# Properties predicted by machine learning for known or invented materials

Within ML-r²SCAN+rVV10, monoclinic C21H15FO in Cc is found to have a mean electron effective mass of 7 electron masses.

Within ML-r²SCAN+rVV10, tetragonal Ba5ZnI4 (210) in I4/m is found to have a work function of 2.2 eV.

orthorhombic BeVPO4 (110) in Ima2 was studied in ML-r²SCAN+U, where its ionization potential equals 4.5 eV.

Within ML-r2SCAN meta-GGA, Rh2Sn on AlGaN2(0001) is found to have an interface energy of 1.6 J/m².

Within ML-r²SCAN+rVV10, the (111) surface of Rb2ZnSiTe4 in C2/c is found to have an ionization potential of 4.1 eV.

a two-layer Sb2TeS2 slab was studied in ML-r²SCAN+rVV10 (remark: this method failed a lab check), where its work of separation equals 0.30 J/m².

hexagonal MgZr4SnC2 in P-6m2 was studied in ML-r2SCAN meta-GGA, where its shear modulus equals 68 GPa.

Within ML-r²SCAN+rVV10, trigonal RbCu2PSe4 in P3121 (temperature: 300) is found to have a mean lattice thermal conductivity with one isotope of each element at 300 K by the Boltzmann equation in r2SCAN of 0.7 W/(m K).